# Estimates from a network trained on simulations for materials that may not exist (not simulated directly)

With ML-r2SCAN+rVV10 with HSE06 band edges, we obtain for cubic CoSb₃(110) on cubic GaSb(110) a valence offset (film less substrate) of 0.01 eV.

With ML-r2SCAN+rVV10 with HSE06 band edges, we obtain for cubic BeS(111)B on monoclinic Y₂S₃(101̄) a valence offset (film less substrate) of -0.29 eV.

Calculations on cubic Cs₂PtCl₆(110) on trigonal HfS₂(0001) with ML-r2SCAN+rVV10 with HSE06 band edges yield a valence offset (film less substrate) of -1.06 eV.

With ML-r2SCAN+rVV10 with HSE06 band edges, we obtain for hexagonal LiO(101̄0) on cubic CdS(110) a valence offset (film less substrate) of 1.09 eV.

With ML-r2SCAN+rVV10 with HSE06 band edges, we obtain for Pa-3 MgSe2(100) on R-3c LaAlO3(01-12) a valence offset (film less substrate) of 1.70 eV.

Calculations on orthorhombic NaMgF₃(001) on tetragonal BaTe₃(001), coincidence cell 2 with ML-r2SCAN+rVV10 with HSE06 band edges yield a valence offset (film less substrate) of -4.49 eV.

With ML-r2SCAN+rVV10 with HSE06 band edges, we obtain for tetragonal AgAuF₄(101) on rhombohedral InSe(0001) a valence offset (film less substrate) of -1.37 eV.

Calculations on hexagonal GaN(101̄0) on monoclinic BiVO₄(010) with ML-r2SCAN+rVV10 with HSE06 band edges yield a valence offset (film less substrate) of 0.85 eV.

Calculations on cubic ScPtSb(110) on hexagonal WSe₂(0001) with ML-r2SCAN+rVV10 with HSE06 band edges yield a valence offset (film less substrate) of 1.17 eV.

With ML-r2SCAN+rVV10 with HSE06 band edges, we obtain for cubic LiI(110) on cubic InP(110) a valence offset (film less substrate) of -1.12 eV.

Calculations on cubic MgS(100) on orthorhombic SiSe₂(010) with ML-r2SCAN+rVV10 with HSE06 band edges yield a valence offset (film less substrate) of 0.64 eV.

Calculations on cubic SiGe(110) on orthorhombic Na₃AgO₂(110) with ML-r2SCAN+rVV10 with HSE06 band edges yield a valence offset (film less substrate) of 1.25 eV.

With ML-r2SCAN+rVV10 with HSE06 band edges, we obtain for tetragonal ZnP₂(001) on orthorhombic BaNb₂O₆(010) a valence offset (film less substrate) of 3.15 eV.

With ML-r2SCAN+rVV10 with HSE06 band edges, we obtain for orthorhombic Bi₂O₂S(021) on cubic CdS(111)B, coincidence cell 2 a valence offset (film less substrate) of 0.17 eV.

Calculations on trigonal CaMg₂As₂(0001) on trigonal Si₃N₄(101̄0) with ML-r2SCAN+rVV10 with HSE06 band edges yield a valence offset (film less substrate) of 1.94 eV.

Calculations on tetragonal MgF₂(110) on tetragonal LaOF(100) with ML-r2SCAN+rVV10 with HSE06 band edges yield a valence offset (film less substrate) of -3.48 eV.

With ML-r2SCAN+rVV10 with HSE06 band edges, we obtain for P63/mmc BN(0001) on C2/c BiVO4(110), fit 3 a valence offset (film less substrate) of -0.04 eV.

With ML-r2SCAN+rVV10 with HSE06 band edges, we obtain for cubic ZrCoBi(100) on tetragonal ZnCN₂(100) a valence offset (film less substrate) of 2.05 eV.

With ML-r2SCAN+rVV10 with HSE06 band edges, we obtain for Pnma Sr3SiO(010) on Pnma TcP3(100) a valence offset (film less substrate) of 0.60 eV.

With ML-r2SCAN+rVV10 with HSE06 band edges, we obtain for tetragonal ZnF₂(100) on tetragonal ZrO₂(100) a valence offset (film less substrate) of -1.57 eV.

With ML-r2SCAN+rVV10 with HSE06 band edges, we obtain for P4/nmm LaOBr(001) on F-43m ZnTe(110) a valence offset (film less substrate) of -2.39 eV.

Calculations on orthorhombic TlAgTe(101) on trigonal Ge₂Sb₂Te₅(0001) with ML-r2SCAN+rVV10 with HSE06 band edges yield a valence offset (film less substrate) of 0.05 eV.

With ML-r2SCAN+rVV10 with HSE06 band edges, we obtain for cubic C(111) on rhombohedral GeSb₂Te₄(0001) a valence offset (film less substrate) of -1.38 eV.

With ML-r2SCAN+rVV10 with HSE06 band edges, we obtain for Fm-3m Li2Se(110) on Pnma LaGaO3(100) a valence offset (film less substrate) of 2.27 eV.

With ML-r2SCAN+rVV10 with HSE06 band edges, we obtain for Pnma BaI2(001) on R-3m MgCN2(01-12) a valence offset (film less substrate) of 0.48 eV.

With ML-r2SCAN+rVV10 with HSE06 band edges, we obtain for cubic LiCl(100) on orthorhombic Ca₃Ti₂O₇(100), coincidence cell 2 a valence offset (film less substrate) of -0.80 eV.

With ML-r2SCAN+rVV10 with HSE06 band edges, we obtain for tetragonal ZnIn₂Se₄(001) on rhombohedral B₆P(011̄2) a valence offset (film less substrate) of 0.32 eV.

Calculations on I-43m Li3NbO4(110) on Pm-3m KMnF3(100) with ML-r2SCAN+rVV10 with HSE06 band edges yield a valence offset (film less substrate) of -1.17 eV.

With ML-r2SCAN+rVV10 with HSE06 band edges, we obtain for P42/ncm AuBr(001) on Pmn21 Cu3PSe4(010) a valence offset (film less substrate) of -0.44 eV.

Calculations on cubic AlSb(110) on orthorhombic Ba₃GeO(010), coincidence cell 2 with ML-r2SCAN+rVV10 with HSE06 band edges yield a valence offset (film less substrate) of -0.64 eV.

Calculations on cubic SrO(100) on cubic GeTe(110) with ML-r2SCAN+rVV10 with HSE06 band edges yield a valence offset (film less substrate) of -2.15 eV.

Calculations on cubic Ca₃PN(110) on orthorhombic LaInO₃(100) with ML-r2SCAN+rVV10 with HSE06 band edges yield a valence offset (film less substrate) of 3.54 eV.